# Properties predicted by machine learning for real and hypothetical materials

We ran ML-r²SCAN+rVV10 on rhombohedral In₃Sn₄Te₈ in R3̄ and found that its formation energy is -0.3 eV/atom.

We ran ML-r²SCAN+rVV10 on C13Br13ClN2O3 in P21 and found that its formation energy is 0.0 eV/atom.